Surrogate-model predictions

Compound & Method & Remark & Result \\
\hline
I4/mcm Ni2B(211) on Pnma Ni2Ge(100) & surrogate r²SCAN+rVV10 & - & separation work 3.6 J m⁻² \\
Fm-3m Cu(110) on Pm-3m TbZn(110) & surrogate r²SCAN+rVV10 & - & separation work 2.91 J m⁻² \\
Sc3InN(100) on a NdSb(100) substrate & surrogate r²SCAN+rVV10 & - & separation work 2.05 J m⁻² \\
Ti2InN(0001) on a Mg2PN3(100) substrate & surrogate r²SCAN+rVV10 & this method failed a lab check: work of separation & separation work 1.55 J m⁻² \\
Ta3Al2C(100) on a Nb5N6(10-10) substrate & surrogate r²SCAN+rVV10 & - & separation work 3.9 J m⁻² \\
Dy2O2Te(101) on a La3TaO7(001) substrate & surrogate r²SCAN+rVV10 & - & separation work 1.45 J m⁻² \\
Ta3S2(010) on a TiAl(101) substrate & surrogate r²SCAN+rVV10 & - & separation work 1.64 J m⁻² \\
Ta2C(10-10) on a ZrGeO4(001) substrate & surrogate r²SCAN+rVV10 & this method failed a lab check: work of separation & separation work 2.85 J m⁻² \\
Sb(0001) on a GdTaO4(010) substrate & surrogate r²SCAN+rVV10 & this method failed a lab check: work of separation & separation work 0.27 J m⁻² \\
NdSe(100) on a WN(0001) substrate & surrogate r²SCAN+rVV10 & - & separation work 3.45 J m⁻² \\
RuB2(001) on a Ho(0001) substrate & surrogate r²SCAN+rVV10 & - & separation work 4.28 J m⁻² \\
F-43m InSb(110) on Fm-3m HoN(100) & surrogate r²SCAN+rVV10 & - & separation work 0.55 J m⁻² \\
PrH2(111) on a Ta2C(10-10) substrate & surrogate r²SCAN+rVV10 & - & separation work 2.95 J m⁻² \\
Ti-ended TiB2(0001)–Re(0001) interface & surrogate r²SCAN+rVV10 & this method has passed no lab check, and failed one on pairs that react & ideal work of separation (W_sep) 5.61 J m⁻² \\
Pnma Co2Si(001) on P4/mmm FePt(100) & surrogate r²SCAN+rVV10 & - & separation work 5.21 J m⁻² \\
Co2Al9(101) on an YSi(001) substrate & surrogate r²SCAN+rVV10 & - & separation work 2.43 J m⁻² \\
PrMg(110) on a Rb2O(110) substrate & surrogate r²SCAN+rVV10 & this method failed a lab check: work of separation & separation work 1.07 J m⁻² \\
ScTe(10-11) on a Ni(111) substrate & surrogate r²SCAN+rVV10 & - & separation work 3.06 J m⁻² \\
Ti5Si3(0001) on a Hf3Ge2(110) substrate & surrogate r²SCAN+rVV10 & - & separation work 3.49 J m⁻² \\
Amm2 BaTiO3(100) on P42/mnm GeO2(100) & surrogate r²SCAN+rVV10 & - & separation work 1.05 J m⁻² \\
Be(0001) on a ScPt3(110) substrate & surrogate r²SCAN+rVV10 & - & separation work 4.52 J m⁻² \\
I4/mmm Pt2Si(100) on I4/mmm NbGa3(001) & surrogate r²SCAN+rVV10 & - & separation work 3 J m⁻² \\
P-3m1 Ni2In3(10-10) on Fm-3m MgS(100) & surrogate r²SCAN+rVV10 & this method failed a lab check: work of separation & separation work 0.63 J m⁻² \\
Tl(0001) on TiO2(001) (brookite structure) & surrogate r²SCAN+rVV10 & this method failed a lab check: a work of adhesion's change between two substrates & ideal work of separation (W_sep) 0.5 J m⁻² \\